Machine-learning estimates, not calculations

surrogate r2SCAN+rVV10 predicts that Fm-3m LaMg3(111) on R-3c Ti2O3(0001) has an interfacial work of separation of 2.6 J/m2. surrogate r2SCAN+rVV10 predicts that an I4/mmm NbGa3 (112)/I4/mcm Pt3Ge (101) junction has an interfacial work of separation of 3.2 J/m2. surrogate r2SCAN+rVV10 gives P42/mnm V8N(100) on Fm-3m HoTe(100) an interfacial work of separation of 2.5 J/m2. surrogate r2SCAN+rVV10 predicts that a Fd-3m ZnGa2O4 (110)/Cmc21 Sr2Nb2O7 (010) junction has an interfacial work of separation of 1 J/m2.